TlPbPO4(100) (space group Pnma) by ML-r2SCAN+rVV10 => ionization energy 5.6 eV
Ba2GaO2N(0001) (space group P3m1) by ML-r2SCAN => ionization energy 2.3 eV
BaIn2As2(30-31) (space group P63/mmc) by ML-r2SCAN => ionization energy 3.4 eV
Mg4SnTe2(001) (space group I4/mmm) by ML-r2SCAN+rVV10 => ionization energy 4.3 eV
SrCa2WN4(010) (space group Pbca) by ML-r2SCAN => ionization energy 3.0 eV
Y2Au2Mn3O10(100) (space group Cmce) by ML-r2SCAN => ionization energy 5.3 eV
K2ScPuS4(11-1) (space group P2/m) by ML-r2SCAN => ionization energy 3.6 eV
K4CdHgGeTe5(001) (space group P21212) by ML-r2SCAN+rVV10 => ionization energy 3.7 eV
ZrTi2O6(001) (space group P4/n) by ML-r2SCAN => ionization energy 7.8 eV
Ba2Li3CeCd2As4P7 (space group P31c), (10-10) surface by ML-r2SCAN => ionization energy 3.8 eV
CuZn2GaTe4(100) (space group Pmn21) by ML-r2SCAN => ionization energy 5.0 eV
Si5O2N2(10-1) (space group P21) by ML-r2SCAN => ionization energy 5.2 eV